Estimates, from a fitted model

Columns: ML-estimated elastic constant C11 [gigapascals]; ML-estimated Debye temperature θ_D [kelvin]; ML-estimated polycrystalline shear modulus [GPa]
Al₇Ag₅ | 139 315 32.1
Y0.99Gd0.01 | 75 240 25.1
Ti₀.₉B₁.₉₇Mo₀.₁ | 649 1126 250
GeBi₂P₂S₁₀ | 56 220 16.1
Ba₃Pd₄S₈ | 74 217 17.2
HoFe11Ta | 220 381 78
YRh₃ | 233 297 62
RbZnCl3 | 28.0 174 7.9